Estimated by a model fitted to DFT

Crystal; Theory; Remark; Ideal work of separation [J/m2]
HfN(100) on AgI(100); surrogate r2SCAN+rVV10; this method failed a lab check: work of separation; 0.92
Zr₃AlN(010) on Ti₂InN(101̄0); surrogate r2SCAN+rVV10; -; 2.06